Learned estimates of DFT results for materials that may not exist (not first-principles results)

Compound	Symmetry	System	Functional	Remark	Result
Al3As2Sb	Cmc21	-	ML-HSE06+D3	-	predicted E_g 1.86 eV
tetragonal Ba6Rb2Sb5HO	#140	Cu_Sb	ML-HSE06 hybrid DFT	further charges may be stable	E(-/0) - E_VBM 0.76 eV
orthorhombic ordered Sc2Se0.5S2.5	#74	-	ML-r2SCAN meta-GGA	-	rigidity modulus 38.9 GPa
Fm-3m PbSe(110) on C2/c YNbO4(010)	-	-	ML-r2SCAN+rVV10	this method failed a lab check	work per unit area to separate the interface into two free surfaces 0.40 J m⁻²
B-terminated Mo2B(001)/Ru(0001) interface	-	-	ML-r2SCAN+rVV10	this method failed a lab check	reversible work per unit area to separate the interface into two free surfaces 5.19 J m⁻²
AcH2(111) (Fm-3m) contact on FeSi2(110) (Cmce)	-	-	ML-r2SCAN+rVV10 with HSE06 band edges	this method failed a lab check	n-SBH 1.11 eV
ML α-In2Se3 (tetrahedral In down) on a Pd(111) electrode	-	-	ML-r2SCAN+rVV10	-	rigid work of separation 1.19 J m⁻²
Fe(110) on VSi2(11−21) (C40 structure)	-	-	ML-r2SCAN+rVV10	this method failed a lab check	reversible work per unit area to separate the interface into two free surfaces 4.16 J m⁻²
orthorhombic PtV	#51	neutral v_V, in the vanadium-rich limit	ML-r2SCAN meta-GGA	-	formation enthalpy 2.58 eV
hexagonal Pb3La8SN4	#194	-	ML-r2SCAN meta-GGA	-	electrical resistivity at 300 K 102 μΩ-cm
tetragonal RhTa2Hf2(101)	#139	-	ML-r2SCAN meta-GGA	-	WF 3.74 eV
Ba2MgZnO4	C2/m	Ba and Zn on each other's sites, charge: 0	ML-r2SCAN meta-GGA	-	defect formation energy E_form of a closely spaced antisite pair 3.14 eV
AlTaO4	Pbcn	H on O's site, in the growth that favours it most	ML-r2SCAN with HSE06 band edges	further charges may be stable	formation energy ΔE_f with the Fermi level at the center of the bandgap -0.09 eV
Al2SiO5(001)/Cu3Au(111) interface	-	-	ML-r2SCAN+rVV10 with HSE06 band edges	-	n-SBH 3.76 eV
tetragonal Mg3BeTe4	#121	Fe_Mg	ML-r2SCAN+rVV10 with HSE06 band edges	further charges may be stable	E(0/+) - E_VBM 0.55 eV
ScIn2N3	Pnma	(100) surface	ML-r2SCAN meta-GGA	-	ionization potential 4.81 eV